monoclinic Nd<sub>5</sub>O<sub>4</sub>(SnO<sub>3</sub>)<sub>2</sub>Cl<sub>3</sub> (C2/m) by ML-DFT-r2SCAN -> hole Frohlich coupling 6.4
trigonal K<sub>2</sub>Zr(PO<sub>4</sub>)<sub>2</sub> (P-3) by ML-DFT-r2SCAN -> hole Frohlich coupling 15.2
monoclinic Ti<sub>2</sub>Fe<sub>2</sub>SnGe (C2) by ML-DFT-r2SCAN -> hole Frohlich coupling 0.43
SrB5O7Cl3 (Cmc21) by ML-DFT-r2SCAN -> hole Frohlich coupling 7.0
cubic Sr<sub>3</sub>Ca<sub>4</sub>Mg<sub>8</sub>O<sub>15</sub> (Pm-3m) by ML-DFT-r2SCAN -> hole Frohlich coupling 4.9
tetragonal Ba<sub>9</sub>Ag<sub>14</sub>GeTe<sub>14</sub>S<sub>4</sub> (P-42m) by ML-r²SCAN+rVV10 and r²SCAN -> hole Frohlich coupling 1.49
orthorhombic LiLuGeO<sub>4</sub> (Pnma) by ML-DFT-r2SCAN -> hole Frohlich coupling 5.9
trigonal CaLaSbO<sub>6</sub> (P-31c) by ML-DFT-r2SCAN -> hole Frohlich coupling 5.5
rhombohedral MgSn(SO<sub>4</sub>)<sub>3</sub> (R3c) by ML-DFT-r2SCAN -> hole Frohlich coupling 11.0
Ba2Ca3GeF6 (P3) by ML-DFT-r2SCAN -> hole Frohlich coupling 4.9
trigonal Hf<sub>5</sub>Mg<sub>3</sub>V<sub>4</sub>N<sub>12</sub> (P3m1) by ML-DFT-r2SCAN -> hole Frohlich coupling 1.13
trigonal Cd<sub>2</sub>Ga<sub>2</sub>Se<sub>3</sub>S<sub>2</sub> (P-3m1) by ML-r²SCAN+rVV10 and r²SCAN -> hole Frohlich coupling 1.64
orthorhombic CaTb<sub>2</sub>O<sub>4</sub> (Pnma) by ML-DFT-r2SCAN -> hole Frohlich coupling 5.2
orthorhombic Rb<sub>4</sub>Ba<sub>3</sub>YAs<sub>6</sub> (C222<sub>1</sub>) by ML-r²SCAN+rVV10 and r²SCAN -> hole Frohlich coupling 2.23
RbBiRu2S6 (P21) by ML-DFT-r2SCAN -> hole Frohlich coupling 1.56
tetragonal Sc<sub>2</sub>Cu<sub>2</sub>O<sub>2</sub>SeS (P4mm) by ML-DFT-r2SCAN -> hole Frohlich coupling 1.76
rhombohedral Y<sub>6</sub>SeO<sub>12</sub> (R-3) by ML-DFT-r2SCAN -> hole Frohlich coupling 6.1
tetragonal LiBO<sub>2</sub> by ML-DFT-r2SCAN -> hole Frohlich coupling 3.4
triclinic Lu<sub>3</sub>(BO<sub>3</sub>)S<sub>3</sub> (P-1) by ML-DFT-r2SCAN -> hole Frohlich coupling 2.20
tetragonal CuInGe<sub>2</sub>P<sub>4</sub> (I-4) by ML-r²SCAN+rVV10 and r²SCAN -> hole Frohlich coupling 0.099
orthorhombic Lu<sub>2</sub>Se<sub>2</sub>S (Immm) by ML-DFT-r2SCAN -> hole Frohlich coupling 1.27
beta-SnB<sub>4</sub>O<sub>7</sub> by ML-DFT-r2SCAN -> hole Frohlich coupling 4.8
MgZn4CdN4 (P-3m1) by ML-DFT-r2SCAN -> hole Frohlich coupling 1.46
monoclinic InGaTeSe<sub>4</sub> (Cc) by ML-DFT-r2SCAN -> hole Frohlich coupling 1.60
ZnBe5N4 (R3m) by ML-DFT-r2SCAN -> hole Frohlich coupling 1.74
orthorhombic Ca<sub>2</sub>YAlS<sub>5</sub> (Cmc2<sub>1</sub>) by ML-r²SCAN+rVV10 and r²SCAN -> hole Frohlich coupling 2.64
triclinic Ba<sub>4</sub>Zn<sub>4</sub>CdAs<sub>6</sub> (P-1) by ML-r²SCAN+rVV10 and r²SCAN -> hole Frohlich coupling 0.82
tetragonal Sr<sub>2</sub>ZrO<sub>4</sub> (I4/mmm) by ML-DFT-r2SCAN -> hole Frohlich coupling 5.6
rhombohedral LiTa<sub>7</sub>InGaO<sub>17</sub> (R3m) by ML-DFT-r2SCAN -> hole Frohlich coupling 5.5
orthorhombic SrPrCuSe<sub>3</sub> (Pnma) by ML-DFT-r2SCAN -> hole Frohlich coupling 1.81
orthorhombic SrSn<sub>2</sub>Te<sub>3</sub> (Immm) by ML-r²SCAN+rVV10 and r²SCAN -> hole Frohlich coupling 0.67
orthorhombic PbTiS<sub>3</sub> (Pnma) by ML-DFT-r2SCAN -> hole Frohlich coupling 1.42